Properties predicted by machine learning for possibly hypothetical materials

We ran ML-HSE06 on cubic Bi12WO20 [I23] and found that its estimated E_g is 0.37 eV.
We ran ML-HSE06 on rhombohedral Zn3B7O13Cl boracite and found that its estimated E_g is 6.68 eV.
We ran ML-HSEsol on Na7Te8ReO32 [P1] and found that its estimated E_g is 2.72 eV.
We ran ML-HSE06 on tetragonal Ba4Ga2Zr2O11 [P4/mmm] and found that its estimated E_g is 3.33 eV.